Estimates for ideal, clean interfaces

- monoclinic Zn2V2O7 (110)/fluorite CaF2 (111): ML-estimated r2SCAN+rVV10 ideal work of separation 0.71 J/m^2
- cubic Cu3Au (110)/tetragonal Nb3B2 (110): ML-estimated r2SCAN+rVV10 ideal work of separation 3.91 J/m^2
- P6222 NbGe2(10-10) on I4/mmm Ca4Sb2O(001): ML-estimated r2SCAN+rVV10 (remark: this method failed a lab check: work of separation) ideal work of separation 1.15 J/m^2
- TiSi2 (111) (Fddd)/CaCu5-type YCo5 (10-10): ML-estimated r2SCAN+rVV10 ideal work of separation 3.94 J/m^2
- Zr-terminated aluminium diboride-type ZrB2 (0001) covered by V (110): ML-estimated r2SCAN+rVV10 (remark: this method has passed no lab check, and failed one on pairs that react) ideal work of separation 4.44 J/m^2
- orthorhombic HfSi (210)/ferroelectric orthorhombic HfO2 (100): ML-estimated r2SCAN+rVV10 (remark: this method failed a lab check: work of separation) ideal work of separation 1.73 J/m^2
- Cmc21 MoP2(010) on Fm-3m ScSe(100): ML-estimated r2SCAN+rVV10 ideal work of separation 1.41 J/m^2
- hexagonal Hf5Ge3 (0001)/rhombohedral NaLuS2 (0001): ML-estimated r2SCAN+rVV10 (remark: this method failed a lab check: work of separation) ideal work of separation 1.25 J/m^2